Values estimated by a neural network for real and hypothetical materials (not first-principles results)

Formula  Symmetry  Functional  Result
Tl7SbS12  P2_1/m  ML-r²SCAN shifted to the HSE06 gap  direct absorption onset at α = 1 μm⁻¹ 1.6 eV
Mg3Ca6Sb2AsN3  P4/mbm  ML-HSE06  n 2.9